crystal	symmetry	theory	predicted band gap [eV]
As4S3I2	Pnma	ML-r2SCAN+rVV10	1.79
Cu2Co2Ca3	P-4m2	ML-r²SCAN	0.00
SrMnGeO5	P-3m1	ML-r2SCAN+U	2.29
Sn2ReSe3S3	C2/m	ML-r²SCAN	0.35
Mo3TiN	P4/nmm	ML-r²SCAN	0.00
Li3Ca3Cu3Cl4F8	P2	ML-r²SCAN	2.37
Os3Al2Mn18Ti9Ca6	P3m1	ML-r²SCAN	0.00
CeSrK2F8	I-4m2	ML-r²SCAN	3.06